Approximate values from a learned model for real and hypothetical materials (not simulated directly).

We ran ML-HSE06+SOC on the AlGaSb (93.75% Al)/Hg₀.₁₈₇₅Zn₀.₈₁₂₅Se₀.₂₅Te₀.₇₅ heterojunction (substrate: GaSb(110)) (remark: this method failed a lab check) and found that its electron barrier from the first layer into the second is -0.61 eV. When the (110) surface plane of TaCO₄ [P1, No. 1] is calculated with ML-RPBE, the adsorption energy of C by RPBE is 4.51 eV.